Estimates for ideal, clean interfaces

At the ML-estimated r2SCAN+rVV10 level, LaRh2(110) (Fd-3m) with a Th(100) (Fm-3m) overlayer shows an interface separation energy of 3.66 J m⁻².
At the ML-estimated r2SCAN+rVV10 level, Zr3O(0001) (R-3c) with a MoC(10-11) (P-6m2) overlayer shows an interface separation energy of 4.58 J m⁻².
At the ML-estimated r2SCAN+rVV10 level, PdCoO2(0001) (R-3m) with a CaAg(010) (Cmcm) overlayer shows an interface separation energy of 4.08 J m⁻².
At the ML-estimated r2SCAN+rVV10 level, Ba3Nb2O8(0001) (R-3m) with a NbSe2(0001) (P6_3/mmc) overlayer (remark: this method failed a lab check: work of separation) shows an interface separation energy of 0.41 J m⁻².
According to ML-estimated r2SCAN+rVV10, the Mo-terminated Mo3Si(110) (A15 type)/Ag(111) interface (remark: this method has passed no lab check, and failed one on pairs that react) has a work of interfacial separation per unit area of 2.71 J m⁻².
According to ML-estimated r2SCAN+rVV10, Ti(10-10) (P6_3/mmc) with a NbGa3(112) (I4/mmm) overlayer has an interface separation energy of 3.97 J m⁻².
At the ML-estimated r2SCAN+rVV10 level, Ti(0001) (P6_3/mmc) with a TaGe2(0001) (P6_222) overlayer shows an interface separation energy of 4.82 J m⁻².
According to ML-estimated r2SCAN+rVV10, ZrH2(101) (I4/mmm) with a Cu(100) (Fm-3m) overlayer has an interface separation energy of 2.51 J m⁻².